Machine-learning estimates (not simulated directly):

- Pt4Os3Ag4Ni4Cu3In (space group Pm, no. 6): ML-DFT (r2SCAN) bulk modulus B0 193 GPa
- Ca6Y4Co9Si25Os6 (space group P4mm, no. 99): ML-DFT (r2SCAN) bulk modulus B0 134 GPa
- In3PtZn3Si2 (space group P-62m, no. 189): ML-DFT (r2SCAN) bulk modulus B0 86 GPa
- Cu6Co6Ca7Ge2P8 (space group P-6m2, no. 187): ML-DFT (r2SCAN) bulk modulus B0 95 GPa
- Al3Pt2Ba2 (space group C2/m, no. 12): ML-DFT (r2SCAN) bulk modulus B0 63 GPa
- RuYH3 (space group Cmcm, no. 63): ML-r²SCAN+rVV10 bulk modulus B0 125 GPa
- C8H18MnN16O6 (space group P-1): ML-r²SCAN+rVV10 bulk modulus B0 22.7 GPa
- AgGeSe5As (space group C2/c, no. 15): ML-DFT (r2SCAN) bulk modulus B0 22.0 GPa
- Au3WPt6Al3Mg2 (space group Pm, no. 6): ML-DFT (r2SCAN) bulk modulus B0 177 GPa
- Al4Rb3KS8 (space group P-1, no. 2): ML-r²SCAN+rVV10 bulk modulus B0 24.6 GPa
- Ba7Au4C (space group C2/m): ML-DFT (r2SCAN) bulk modulus B0 19.9 GPa
- Mo5YO8 (space group P2_1/c, no. 14): ML-r²SCAN+U bulk modulus B0 184 GPa
- HgBe3Fe2 (space group P6_3/mmc, no. 194): ML-DFT (r2SCAN) bulk modulus B0 129 GPa
- ordered InSe0.75S0.25 (space group P6_3mc, no. 186): ML-r²SCAN+rVV10 bulk modulus B0 28.2 GPa
- Ni2CeSb2 (space group P4/nmm, no. 129): ML-DFT (r2SCAN) bulk modulus B0 102 GPa
- InZr4N2 (space group Cmcm, no. 63): ML-DFT (r2SCAN) bulk modulus B0 163 GPa
- Cu2La3Ge4 (space group C2/m, no. 12): ML-DFT (r2SCAN) bulk modulus B0 83 GPa
- SbPOF6 (space group I2_13, no. 199): ML-r²SCAN+rVV10 bulk modulus B0 17.0 GPa
- GaZn5Ag6 (space group Cmmm, no. 65): ML-DFT (r2SCAN) bulk modulus B0 105 GPa
- Ag8PbMg16CdGa6S32 (space group P222): ML-DFT (r2SCAN) bulk modulus B0 61 GPa
- Sc4Mg3Ag (space group P6/m): ML-DFT (r2SCAN) bulk modulus B0 55 GPa
- TlCu2PSe3 (space group P21): ML-r²SCAN+rVV10 bulk modulus B0 33.2 GPa
- Al4CuCo3 (space group Im-3m, no. 229): ML-DFT (r2SCAN) bulk modulus B0 168 GPa
- Ti11O14 (space group C2/m, no. 12): ML-r²SCAN+U bulk modulus B0 193 GPa